Estimates for ideal, clean interfaces

TaB(001) [Cmcm]/Ni<sub>3</sub>C(10-14) [R-3c] junction by surrogate r2SCAN+rVV10 => work per unit area to separate the interface into two free surfaces 5.2 J m-2
I4/mmm Y2BiO2(101) on P63/mcm Hf5Si3(0001) by surrogate r2SCAN+rVV10 => work per unit area to separate the interface into two free surfaces 2.3 J m-2